1. rhombohedral Au$_2$Cr$_3$CoTe$_8$ in R-3m, No. 166: ML-DFT (r2SCAN) magnetic moment per atom 0.596 μ_B/atom
2. VZnAl in Amm2: ML-DFT (r2SCAN) ω$_p$,min 2.06 eV